Estimates, from a fitted model

For each compound: ML-estimated C_11 [gigapascals]; ML-estimated melting point [K]; ML-estimated polycrystalline bulk modulus [GPa]; ML-estimated energy of formation [eV atom⁻¹]; ML-estimated Debye temperature [K]
MgYb4Mn: 51 890 30.6 -0.08 160
Ni$_{3.04}$Al$_{0.88}$Nb$_{0.056}$Ta$_{0.024}$: 235 1600 181 -0.40 470
Fe$_{0.9}$Ni$_{0.1}$: 197 1600 146 -0.01 420
Co$_{0.85}$Cu$_{0.15}$: 273 1500 176 0.01 440
Nb$_{2}$MgPb$_{3}$S$_{9}$: 65 1200 44.8 -0.9 230
Fe$_{2}$Sr$_{3}$SeO$_{9}$: 224 1600 147 -2.3 450
BaNi(CO3)2: 174 1400 72 -2.0 390
W$_{3}$Si: 547 2800 303 -0.13 440
MoTaV: 340 2400 232 -0.11 330
IS: 11.9 350 9.1 0.05 120
FeLiF$_{4}$: 107 960 61 -2.8 460
AgCr$_{2}$K$_{3}$O$_{8}$: 53 930 34.1 -1.8 260
NbZrAl: 189 1900 128 -0.37 340
Cu$_{0.0534}$Ag$_{1.7266}$Se: 73 1000 59 -0.13 150
RuZnNi: 260 1400 185 -0.09 370
Al$_{0.688}$Fe$_{0.112}$Co$_{6.32}$W$_{0.88}$: 281 1600 210 -0.09 460
scandium(III) iodide: 30.7 1000 13.9 -1.4 130
VEuAl: 94 1400 56 -0.22 260
Ni$_{2.925}$Ca$_{0.0745}$Mn$_{0.0065}$Mg$_{0.069}$Al$_{1.9}$Si$_{3}$O$_{12}$: 340 1900 194 -2.7 790
Sn$_{5}$Fe$_{4}$Cd$_{6}$: 123 870 76 0.02 230
Be$_{2}$Sr$_{3}$Br$_{4}$Cl$_{6}$: 40.9 820 26.6 -2.3 200
Pd$_{3}$Ga (Pm-3m): 216 1500 171 -0.50 300
P0.92Ge0.08: 82 810 26.5 -0.04 330
CaIF: 66 1100 24.4 -3.0 210